compound, theory, remark, result
In0.1875Al0.8125As0.1875Sb0.8125/Al0.3125Ga0.6875As0.375Sb0.625 on Al0.5Ga0.5Sb(001), ML-HSE06+SOC, this method failed a lab check, valence band offset (In0.1875Al0.8125As0.1875Sb0.8125 relative to Al0.3125Ga0.6875As0.375Sb0.625) -0.3 eV
junction between GaAs and In0.3125Ga0.6875Sb on a (001) InP substrate, ML-HSE06+SOC, this method failed a lab check, valence band offset (GaAs relative to In0.3125Ga0.6875Sb) -0.8 eV
junction between In0.75Al0.25As0.875Sb0.125 and Zn0.5Mg0.5Se on a (001) InP substrate, ML-HSE06+SOC, this method failed a lab check, valence band offset (In0.75Al0.25As0.875Sb0.125 relative to Zn0.5Mg0.5Se) 1.4 eV
In0.0625Al0.9375As0.5625P0.4375/GaAs0.8125P0.1875 on In0.2Ga0.8As(001), ML-HSE06+SOC, this method failed a lab check, valence band offset (In0.0625Al0.9375As0.5625P0.4375 relative to GaAs0.8125P0.1875) -0.6 eV
In0.875Al0.125As0.875P0.125/In0.8125Al0.0625Ga0.125As0.5P0.5 on InP(110), ML-HSE06+SOC, this method failed a lab check, valence band offset (In0.875Al0.125As0.875P0.125 relative to In0.8125Al0.0625Ga0.125As0.5P0.5) 0.2 eV
GaAs0.25Sb0.75/In0.9375Al0.0625As0.6875Sb0.3125 on In0.875Al0.125As(001), ML-HSE06+SOC, this method failed a lab check, valence band offset (GaAs0.25Sb0.75 relative to In0.9375Al0.0625As0.6875Sb0.3125) 0.1 eV
junction between CdO and In0.125Al0.625Ga0.25N on a (0001) AlN substrate, ML-HSE06+SOC, this method failed a lab check, valence band offset (CdO relative to In0.125Al0.625Ga0.25N) 0.7 eV
InP/InAs0.5P0.5 on InAs0.875Sb0.125(001), ML-HSE06+SOC, this method failed a lab check, valence band offset (InP relative to InAs0.5P0.5) -0.1 eV
In0.1875Al0.8125P/In0.4375Al0.1875Ga0.375As0.6875Sb0.3125 on GaSb(001), ML-HSE06+SOC, this method failed a lab check, valence band offset (In0.1875Al0.8125P relative to In0.4375Al0.1875Ga0.375As0.6875Sb0.3125) -0.6 eV
In0.9375Ga0.0625As0.9375Sb0.0625/InAs0.625P0.375 on GaAs0.125Sb0.875(001), ML-HSE06+SOC, this method failed a lab check, valence band offset (In0.9375Ga0.0625As0.9375Sb0.0625 relative to InAs0.625P0.375) 0.2 eV
junction between Al0.6875Ga0.3125P0.625Sb0.375 and Ge0.96875Sn0.03125 on a (110) Si0.95Ge0.05 substrate, ML-HSE06+SOC, this method failed a lab check, valence band offset (Al0.6875Ga0.3125P0.625Sb0.375 relative to Ge0.96875Sn0.03125) -0.7 eV
Cd0.9375Mg0.0625Se0.5625Te0.4375/Hg0.5Mg0.5Se0.625Te0.375 on GaSb(110), ML-HSE06+SOC, this method failed a lab check, valence band offset (Cd0.9375Mg0.0625Se0.5625Te0.4375 relative to Hg0.5Mg0.5Se0.625Te0.375) 0.1 eV
junction between In0.125Ga0.875As0.4375P0.5625 and Zn0.375Mg0.625S on a (001) GaAs substrate, ML-HSE06+SOC, this method failed a lab check, valence band offset (In0.125Ga0.875As0.4375P0.5625 relative to Zn0.375Mg0.625S) 1.9 eV
junction between In0.875Al0.125As and In0.125Ga0.875P on a (001) InAs substrate, ML-HSE06+SOC, this method failed a lab check, valence band offset (In0.875Al0.125As relative to In0.125Ga0.875P) -0.2 eV
junction between InP and GaAs0.75Sb0.25 on a (001) AlAs substrate, ML-HSE06+SOC, this method failed a lab check, valence band offset (InP relative to GaAs0.75Sb0.25) -0.7 eV
junction between In0.5Al0.4375Ga0.0625As and ZnS0.1875Te0.8125 on a (001) InP substrate, ML-HSE06+SOC, this method failed a lab check, valence band offset (In0.5Al0.4375Ga0.0625As relative to ZnS0.1875Te0.8125) -0.1 eV
junction between In0.4375Al0.5625As0.25P0.75 and In0.6875Ga0.3125P on a (001) GaAs substrate, ML-HSE06+SOC, this method failed a lab check, valence band offset (In0.4375Al0.5625As0.25P0.75 relative to In0.6875Ga0.3125P) -0.2 eV
In0.5Ga0.5P/In0.1875Al0.8125As on GaAs(001), ML-HSE06+SOC, this method failed a lab check, valence band offset (In0.5Ga0.5P relative to In0.1875Al0.8125As) -0.1 eV
Zn0.5625Cd0.4375Se/Zn0.4375Cd0.125Mg0.4375Se on InP(001), ML-HSE06+SOC, this method failed a lab check, valence band offset (Zn0.5625Cd0.4375Se relative to Zn0.4375Cd0.125Mg0.4375Se) 0.3 eV
junction between Si0.71875Ge0.28125 and Si0.28125Ge0.71875 on a (001) Ge substrate, ML-HSE06+SOC, this method failed a lab check, valence band offset (Si0.71875Ge0.28125 relative to Si0.28125Ge0.71875) -0.2 eV
In0.75Ga0.25As/Al0.0625Ga0.9375As0.0625Sb0.9375 on In0.625Al0.375As(001), ML-HSE06+SOC, this method failed a lab check, valence band offset (In0.75Ga0.25As relative to Al0.0625Ga0.9375As0.0625Sb0.9375) -0.7 eV
junction between CdS0.375Te0.625 and Al0.375Ga0.625Sb on a (001) CdS0.375Te0.625 substrate, ML-HSE06+SOC, this method failed a lab check, valence band offset (CdS0.375Te0.625 relative to Al0.375Ga0.625Sb) -0.9 eV
junction between Al0.625Ga0.375As and In0.8125Ga0.1875P on a (001) Al0.625Ga0.375As substrate, ML-HSE06+SOC, this method failed a lab check, valence band offset (Al0.625Ga0.375As relative to In0.8125Ga0.1875P) 0.0 eV
Al0.1875Ga0.8125N/In0.0625Al0.9375N on ZnO(0001), ML-HSE06+SOC, this method failed a lab check, valence band offset (Al0.1875Ga0.8125N relative to In0.0625Al0.9375N) 0.4 eV
junction between In0.5Al0.5As and In0.5Ga0.5As0.3125Sb0.6875 on a (001) In0.75Al0.25As substrate, ML-HSE06+SOC, this method failed a lab check, valence band offset (In0.5Al0.5As relative to In0.5Ga0.5As0.3125Sb0.6875) -0.9 eV
junction between In0.25Ga0.75P and In0.4375Al0.5625As on a (001) InP substrate, ML-HSE06+SOC, this method failed a lab check, valence band offset (In0.25Ga0.75P relative to In0.4375Al0.5625As) 0.2 eV
junction between InAs and Hg0.1875Cd0.1875Mg0.625S0.9375Te0.0625 on a (110) In0.5625Ga0.4375As substrate, ML-HSE06+SOC, this method failed a lab check, valence band offset (InAs relative to Hg0.1875Cd0.1875Mg0.625S0.9375Te0.0625) 1.4 eV
junction between Mg0.1875Cd0.8125O and ZnO on a (0001) GaN substrate, ML-HSE06+SOC, this method failed a lab check, valence band offset (Mg0.1875Cd0.8125O relative to ZnO) 0.1 eV
junction between CdSe0.1875Te0.8125 and Cd0.4375Mg0.5625Te on a (110) CdSe0.1875Te0.8125 substrate, ML-HSE06+SOC, this method failed a lab check, valence band offset (CdSe0.1875Te0.8125 relative to Cd0.4375Mg0.5625Te) 0.3 eV
junction between GaAs0.375Sb0.625 and Hg0.25Cd0.5625Mg0.1875Se on a (001) InP substrate, ML-HSE06+SOC, this method failed a lab check, valence band offset (GaAs0.375Sb0.625 relative to Hg0.25Cd0.5625Mg0.1875Se) 1.2 eV
junction between Zn0.4375Cd0.5625Se and InP on a (001) InP substrate, ML-HSE06+SOC, this method failed a lab check, valence band offset (Zn0.4375Cd0.5625Se relative to InP) -0.3 eV
junction between In0.25Ga0.75As and AlAs0.125P0.875 on a (001) InAs substrate, ML-HSE06+SOC, this method failed a lab check, valence band offset (In0.25Ga0.75As relative to AlAs0.125P0.875) 0.6 eV